Calculated results with some random noise added

Q: What does approximate HSE06 give for a nearest-neighbor pair of a vacancy on the carbon site and a missing carbon atom in 4H-SiC?
A: The association energy for v_C(0) + v_C(0) → v_C–v_C(0) is 1.99 eV.

Q: What does approximate HSE06 give for Al on the Ga site next to a Li interstitial in wurtzite GaN [P63mc]?
A: The binding energy, neutral complex from neutral partners is 0.57 eV.